Learned estimates of DFT results for known or invented materials.

We ran ML-r2SCAN on Rh2Pd3B5 (Imm2) and found that its imaginary part of the dielectric constant due to interband transitions at 1.25 eV is 24.